Mg on P's site in Mg2ZnP2 (space group Ibca) (in the growth that favours it most) was studied in ML-r2SCAN+rVV10 with HSE06 band edges (remark: further charges may be stable), where its formation energy (EF = Eg/2) equals 2.93 eV.
the interface of β-In0.25Al0.75GaO3 with β-Al0.5In0.25Ga1.25O3, pseudomorphic on β-Al0.5In0.25Ga1.25O3(−201) was studied in an ML model of a dielectric-dependent hybrid with spin–orbit coupling (remark: this method failed a lab check), where its valence band step from β-Al0.5In0.25Ga1.25O3 to β-Al0.75In0.25GaO3 equals -0.10 eV.
Interstitial H in PdSi64 (space group P-43m) was studied in an ML model of the study of a defect (r2SCAN, against HSE06's band edges) (remark: further charges may be stable), where its defect formation energy (DFE) with EF at the center of the band gap, under defect-favoring growth conditions equals 1.47 eV.
Within ML-r2SCAN+U and HSE06, Ca21Fe14PNO43 (space group #11) is found to have a static dielectric constant κ of 18.8.
Within ML-hybrid DFT (HSE06), the (001) surface of LuPa3O9 (space group P21/m) (from the bulk band edges) is found to have an ionization potential (IP) of 7.10 eV.
Ga2CoP3 (space group C2) was studied in ML-HSEsol, where its electronic dielectric constant equals 12.6.
Within ML-DFT (r2SCAN), the (013) La3PtGa3 surface (space group #44) is found to have a workfunction of 3.13 eV.
Within ML-r2SCAN+rVV10 with HSE06 band edges, TiO2(112) [I4_1/amd] on a LaNbO4(010) [C2/c] substrate is found to have a valence band step from LaNbO4 to TiO2 of 0.41 eV.
Within ML-DFT (r2SCAN), Cs4TlAg3F12 (space group #229) is found to have a modulus of rigidity of 21.9 GPa.
Within ML-r2SCAN+rVV10, amorphous B82Sb14Ta4 oxide (remark: a learned potential made the glass) is found to have a ΔE_form of -2.39 eV per atom.
Within ML-r2SCAN+rVV10, non-crystalline ZrO2-doped SiO2 (3 mol% ZrO2) (remark: a learned potential made the glass) is found to have an elastic modulus of 67 GPa.
Within ML-DFT (r2SCAN), a dilute Cu solute in Ti (space group P6/mmm) is found to have a solution energy relative to the elemental solute of 0.43 eV.
Rh3W2Bi4 (space group P-3m1) was studied in ML-DFT (r2SCAN), where its bulk modulus B equals 48.2 GPa.
non-crystalline Ge31Te30Se23As16 was studied in ML-r2SCAN+rVV10 (remark: a learned potential made the glass), where its elastic modulus equals 22.5 GPa.
Within ML-hybrid DFT (HSE06), the (110) Al5BiP4 surface (space group #33) (from the bulk band edges) is found to have an ionization potential (IP) of 5.49 eV.
non-crystalline La2O3-Nb2O5-Bi2O3 (molar ratio 57:24:19) was studied in ML-DFT (r2SCAN) (remark: a learned potential made the glass), where its static relative permittivity equals 24.4.